# Estimates from a network trained on simulations for real and hypothetical materials (not calculations)

Crystal & Symmetry & Case & Functional & Remark & Result \\
\hline
(001) CoBr$_{2}$·2H$_{2}$O surface & No. 12 & - & ML-r²SCAN+U+rVV10 & - & surface formation energy 0.21 J m⁻² \\
MgGa & P4/mmm & (201) surface & ML-DFT (r2SCAN) & - & surface formation energy 0.73 J m⁻² \\
BeP$_{2}$ & No. 14 & - & ML-DFT (r2SCAN) & - & conduction-band effective mass 0.54 mₑ \\
Mg$_{2}$Ta$_{2}$VO$_{8}$ & No. 15 & - & ML-DFT (r2SCAN) & - & modulus of rigidity 69 GPa \\
ZnRh2SiS6 & P-31c & (11-24) surface & ML-DFT (r2SCAN) & - & surface formation energy 0.57 J m⁻² \\
Mn2Au8Ga & C2/m & (102) surface & ML-DFT (r2SCAN) & - & surface formation energy 1.00 J m⁻² \\
Zn(0001) on LiF(001) (rock salt structure) & - & - & ML-r²SCAN+rVV10 & this method failed a lab check & interfacial work of separation 0.28 J m⁻² \\
In$_{26}$Ge$_{32}$Se$_{42}$ glass & - & - & ML-r²SCAN+rVV10 & a learned potential made the glass & density ρ 5.41 g/cm3 \\
Hf12MnGa3Fe32 & R-3m & - & ML-DFT (r2SCAN) & - & plasma energy 2.51 eV \\
(20-1) Al$_{3}$InAg$_{4}$Ge$_{2}$Te$_{12}$ surface & No. 5 & - & ML-r²SCAN+rVV10 & - & surface formation energy 0.43 J m⁻² \\
YHf3N4 & R-3m & (01-18) surface & ML-DFT (r2SCAN) & - & surface formation energy 1.53 J m⁻² \\
MgCdZnO3 & P21 & - & ML-hybrid DFT (HSE06) & - & high-frequency dielectric constant 3.57 \\
PbHf$_{0.75}$Sn$_{0.25}$O$_{3}$/La$_{0.5}$Y$_{0.5}$ScO$_{3}$ on Ba$_{0.5}$Pb$_{0.5}$Sn$_{0.5}$Ti$_{0.5}$O$_{3}$(001) & - & - & an ML model of a dielectric-dependent hybrid + SOC & this method failed a lab check & band offset CBM(La$_{0.5}$Y$_{0.5}$ScO$_{3}$) − CBM(PbHf$_{0.75}$Sn$_{0.25}$O$_{3}$) 2.21 eV \\
L12 CuAu$_{3}$ (110) on a tetragonal HgCdTe$_{2}$ (001) [zincblende (100)] substrate & - & - & ML-r²SCAN+rVV10 & this method failed a lab check & interfacial work of separation 1.17 J m⁻² \\
Si$_{53}$Te$_{40}$Se$_{7}$ glass & - & - & ML-r²SCAN+D3 & a learned potential made the glass & estimated bandgap energy with band tails omitted 1.37 eV \\
(001) Ba$_{2}$CrS$_{4}$ surface & No. 11 & - & ML-r²SCAN+rVV10 & - & ionization potential 3.51 eV \\
PdPtAs$_{6}$ & No. 12 & - & ML-r²SCAN+rVV10 & - & plasma energy 2.60 eV \\
CaZrAl$_{2}$O$_{6}$ & No. 6 & - & ML-DFT (r2SCAN) & - & effective hole mass 2.20 mₑ \\
Si$_{0.77}$Ta$_{0.23}$O$_{1.871}$N$_{0.163}$ glass & - & - & ML-hybrid DFT (HSE06) & a learned potential made the glass & estimated band gap E$_{g}$ including band-tail states 4.11 eV \\
AgHfTi$_{2}$S$_{6}$ & No. 162 & neutral $\mathrm{V_{S}}$, S-rich limit & ML-DFT (r2SCAN) & - & formation energy E$_{f}$ 2.92 eV \\
Bi2SiO5 & Cmc21 & interstitial C, in the growth that favours it most & ML-r²SCAN with HSE06 band edges & further charges may be stable & formation energy for E$_{F}$ in the middle of the band gap 2.97 eV \\
non-crystalline Fe$_{77}$Al$_{6}$B$_{17}$ & - & - & ML-DFT (r2SCAN) & a learned potential made the glass & density ρ 7.08 g/cm3 \\
ordered Mg$_{0.25}$Zn$_{0.75}$S & No. 215 & $\mathrm{Li_{Zn}}$ & ML-hybrid DFT (HSE06) & further charges may be stable & (0/−1) level relative to the valence band maximum 0.35 eV \\
ZnBe$_{2}$Se$_{3}$ & No. 119 & - & ML-DFT (r2SCAN) & - & high-frequency dielectric constant ε$_{∞}$ (r2SCAN) 5.85 \\
(011) Ca$_{6}$Ir$_{2}$Pd$_{3}$Pt surface & No. 10 & - & ML-r²SCAN+rVV10 & - & vacuum work function 2.85 eV \\
CdGaAlSe$_{4}$ & No. 82 & - & ML-r²SCAN+rVV10 & - & modulus of rigidity 21.2 GPa \\
CaZr$_{2}$PtB & No. 82 & - & ML-DFT (r2SCAN) & - & estimated bandgap 0.00 eV \\
Mo & Im-3m & dilute O solute & ML-DFT (r2SCAN) & - & ΔH$_{sol}$ (elemental solute reference) -0.02 eV \\
HfZr$_{2}$In$_{3}$ & No. 65 & - & ML-hybrid DFT (HSE06) & - & estimated bandgap 0.00 eV \\
W$_{51}$Zr$_{7}$Si$_{12}$B$_{30}$ glass & - & - & ML-DFT (r2SCAN) & a learned potential made the glass; the modulus is about 15% above a fully relaxed glass's & tensile modulus 259 GPa \\
rhombohedral CdCN$_{2}$ (01-12) on a cubic YIr$_{2}$ (110) substrate & - & - & ML-r²SCAN+rVV10 & this method failed a lab check & interfacial work of separation 2.11 J m⁻² \\
(132) Rb$_{2}$B$_{2}$O$_{4}$ surface & No. 63 & from the bulk band edges & ML-hybrid DFT (HSE06) & - & ionization potential 5.84 eV \\